# Estimates from a network trained on simulations for possibly hypothetical materials (not calculations)

ML-r²SCAN+rVV10 gives amorphous Si24Ge12Te64 (remark: a learned potential made the glass) a Young's modulus of 18.5 GPa.

ML-r²SCAN+rVV10 predicts that a-LaHfTiOx (La:Hf:Ti = 58:28:14) (remark: a learned potential made the glass) has a Young's modulus of 97 GPa.

ML-r²SCAN+rVV10 gives a-SiN (atomic ratio Si:N = 53:47, mass density 2.645 g cm⁻³) (remark: a learned potential made the glass) a Young's modulus of 195 GPa.

ML-r²SCAN+rVV10 predicts that amorphous Al68Te32 oxide (remark: a learned potential made the glass) has a Young's modulus of 98 GPa.

ML-r²SCAN+rVV10 gives a-Te–Se (87 at.% Te and 13 at.% Se) (remark: a learned potential made the glass) a Young's modulus of 18.6 GPa.

ML-r²SCAN+rVV10 predicts that a-Hf-Y-O-N (cation ratio Hf:Y = 86:14, N/(N+O) = 0.44) (remark: a learned potential made the glass) has a Young's modulus of 155 GPa.

ML-r²SCAN gives amorphous Ni76Al15B9 (remark: a learned potential made the glass; the modulus is about 15% above a fully relaxed glass's) a Young's modulus of 124 GPa.

ML-r²SCAN+rVV10 predicts that amorphous indium gallium tin oxide (In0.52Ga0.33Sn0.15O1.575) (remark: a learned potential made the glass) has a Young's modulus of 114 GPa.